About these data: all values are estimated by a machine-learned model of the named method and are neither calculated nor measured. Some random noise has been added.

With ML-predicted r2SCAN, the segregation energy (minimum dopant energy over interface sites minus its energy within the semiconductor) for Sb substituting for Si at the boundary between SiGe(110) and a film of Re (hcp) (remark: an idealized interface) is -1.1 eV.
In ML-predicted r2SCAN, the segregation energy (energy change on moving the dopant from inside the semiconductor to its most stable interface site) associated with a single Ag interstitial at the interface of Si(001) with an overlayer of amorphous Ba0.8La0.2O1.1 (remark: an idealized interface; a learned potential made the glass) is about -1.1 eV.
ML-predicted r2SCAN predicts the segregation energy (final minus initial energy as the dopant leaves the semiconductor interior for the best interface site) for Cu at an interstitial site at the boundary between Ge(110) and a film of Ni2Ge (Co2Si type) (remark: an idealized interface) to be -1.7 eV.
System: an extra Na atom between lattice sites at the Pb/Si(110) interface (remark: an idealized interface); functional: ML-predicted r2SCAN; bulk-to-interface segregation energy: -1.6 eV.
We consider Al occupying one Si site where Cu (fcc) meets Si(001) (remark: an idealized interface), for which the ML-predicted r2SCAN segregation energy (negative when the best interface site is more stable than a site inside the semiconductor) is about -1.55 eV.
The ML-predicted r2SCAN value of the dopant segregation energy (best interface site relative to the semiconductor interior, negative if the interface is preferred) for In at a site normally held by Si at the junction of NbB (relaxed from COD 1511254) and Si(111) (remark: an idealized interface) is about -1.4 eV.
The best-site segregation energy (interface minus semiconductor interior) that ML-predicted r2SCAN assigns to N on a host lattice site at the interface that Si(110) forms with IrGa (relaxed from COD 1523837) (remark: an idealized interface) is -2.3 eV.
Evaluating the minimum segregation energy (interface minus semiconductor interior, at the most favourable site) for an interface between ScGe and Si(110) containing interstitial Au (remark: an idealized interface) with ML-predicted r2SCAN gives -3.1 eV.
Our ML-predicted r2SCAN estimate of the segregation energy for the Ti_i defect sitting between the Mo2C film and the SiGe(001) surface (remark: an idealized interface) is -3.02 eV.
Evaluating the segregation energy (minimum dopant energy over interface sites minus its energy within the semiconductor) for an extra Cr atom between lattice sites at the boundary between Ge(001) and a film of Cr (remark: an idealized interface) with ML-predicted r2SCAN gives -4.0 eV.
The ML-predicted r2SCAN interface segregation energy (lowest-energy interface site minus semiconductor bulk site) for an interface between IrGa (relaxed from COD 1523837) and Si(110) containing substitutional Sb (remark: an idealized interface) is -1.66 eV.
The predicted bulk-to-interface transfer energy (dopant energy at the best interface site minus that in the semiconductor) for one Co atom in an interstitial position at the Si(001) face beneath a layer of Be5Au (remark: an idealized interface), using ML-predicted r2SCAN, is -2.32 eV.
Density functional theory with ML-predicted r2SCAN puts the dopant segregation energy for the Ta2Si (CuAl2 type)/Si(001) interface with interstitial Cr (remark: an idealized interface) at -2.5 eV.
